These calculated values have been blurred a little, so none is exact

At the approximate HSE06 level, the S_O substitutional defect and S at a site normally held by O side by side in monoclinic HfO2 [P21/c] (remark: S_O–S_O(+6) may not be converged; the host may rearrange around S_O–S_O(+6); a level of S_O–S_O may be missing) shows a ε(+6/+4) − E_V of 1.37 eV.